These calculated values have been blurred a little, so none is exact

With approximate DFT-HSE06, we obtain for a Sn dopant on a Hf site neighboring a Mg dopant on a Hf site in monoclinic HfO2 in P21/c an ε(-2/-4) − Ev of 4.55 eV.
Calculations on a N self-interstitial neighboring a Ge dopant on a Ga site in GaN with approximate DFT-HSE06 yield an Eb for Ge_Ga (q = +1) + N_i (q = 0) → (Ge_Ga-N_i) (q = +1) (isolated defects minus complex) of 0.41 eV.
Calculations on Zn on Al's site next to a vacancy of Al in alpha-Al2O3 in R-3c with approximate DFT-HSE06 (remark: Zn_Al–v_Al(0) can rearrange into a lower defect; Zn_Al–v_Al can rearrange into a lower defect; the host may rearrange around v_Al(+1); v_Al can rearrange into a lower defect) yield an Eb for Zn_Al (q = -1) + V_Al (q = +1) → (Zn_Al-V_Al) (q = 0) (isolated defects minus complex) of 0.52 eV.
Calculations on migration of the C_N–V_N pair in AlN (doubly positive) with approximate DFT-r2SCAN yield an Em in the (0 0 1) plane of 3.31 eV.
Calculations on a Li interstitial defect neighboring a N dopant on an O site in monoclinic Ga2O3 with approximate DFT-HSE06 yield an Eb for neutral defects (isolated defects minus complex) of 2.5 eV.